ML estimates (not calculations).

ML-r2SCAN meta-GGA gives a neutral Pd vacancy in Lu2AuPd (space group Fm-3m) (Pd-rich) a formation energy of 2.17 eV.
ML-r2SCAN meta-GGA predicts that a neutral Ga vacancy in GaAl3O6 (space group P-1) (Ga-rich) has a formation energy of 9.89 eV.
ML-r2SCAN meta-GGA predicts that a neutral O vacancy in Ni2CuO3 (space group Immm) (O-rich) has a formation energy of 2.94 eV.
ML-r²SCAN+rVV10 predicts that a neutral Cs vacancy in AlCsS3 (space group P-1) (Cs-rich limit) has a formation energy of 4.52 eV.
ML-r²SCAN+rVV10 gives a neutral Ge vacancy in CuGeO3 (copper germanate) (space group Pmma) (Ge-rich limit) a formation energy of 7.97 eV.
ML-r2SCAN meta-GGA predicts that a neutral B vacancy in In5O6(BO3) (space group Cmc21) (B-rich) has a formation energy of 9.51 eV.
ML-r2SCAN meta-GGA gives a neutral N vacancy in InNSc3 (space group Pm-3m) (N-rich limit) a formation energy of 5.17 eV.
ML-r2SCAN meta-GGA predicts that a neutral Cu vacancy in Cu12Sc (space group P-3m1) (Cu-rich limit) has a formation energy of 0.91 eV.
ML-r2SCAN meta-GGA predicts that a neutral Ca vacancy in Sr3CaPtO6 (space group R-3c) (Ca-rich) has a formation energy of 7.51 eV.
ML-r2SCAN meta-GGA predicts that a neutral La vacancy in LaPdSb (space group F-43m) (La-rich limit) has a formation energy of 4.07 eV.
ML-r2SCAN meta-GGA gives a neutral S vacancy in HgS2Ti (space group Pm) (S-rich limit) a formation energy of 2.44 eV.
ML-r²SCAN+rVV10 predicts that a neutral La vacancy in Bi3LaTe6 (space group P2_1/m) (La-rich limit) has a formation energy of 6.03 eV.
ML-r2SCAN meta-GGA gives a neutral Fe vacancy in Fe2LaO7S (space group Aea2) (Fe-rich limit) a formation energy of 1.68 eV.
ML-r²SCAN+rVV10 gives a neutral Bi vacancy in Bi2Se2Te (space group R-3m) (Bi-rich limit) a formation energy of 2.74 eV.
ML-r²SCAN+rVV10 predicts that a neutral O vacancy in WO2 (space group R3m) (O-rich) has a formation energy of 4.98 eV.
ML-r2SCAN meta-GGA predicts that a neutral Co vacancy in Co5Al6 (space group P-3m1) (Co-rich) has a formation energy of 0.97 eV.
ML-r2SCAN meta-GGA predicts that a neutral Cd vacancy in CdIn (space group Pbca) (Cd-rich limit) has a formation energy of 0.40 eV.
ML-r2SCAN meta-GGA predicts that a neutral N vacancy in N5Sc4Y (space group I4/mmm) (N-rich limit) has a formation energy of 2.55 eV.
ML-r2SCAN meta-GGA gives a neutral N vacancy in Zn4HfN4 (space group P-1) (N-rich) a formation energy of 1.77 eV.
ML-r2SCAN meta-GGA gives a neutral Ti vacancy in B4MgN3Ti4 (space group P-3m1) (Ti-rich limit) a formation energy of 4.38 eV.
ML-r2SCAN meta-GGA predicts that a neutral Ca vacancy in Au2Ca6Pt9 (space group Fmm2) (Ca-rich limit) has a formation energy of 3.51 eV.
ML-r2SCAN meta-GGA gives a neutral Co vacancy in CoHf2Mg2Mn3Ti3 (space group I-4m2) (Co-rich limit) a formation energy of 1.74 eV.
ML-r²SCAN+U gives a neutral O vacancy in Cu12O13Rb14 (space group Pm-3m) (O-rich limit) a formation energy of 4.01 eV.
ML-r²SCAN+rVV10 gives a neutral Ag vacancy in AgNd4Sc3Se8 (space group R-3m) (Ag-rich limit) a formation energy of -0.47 eV.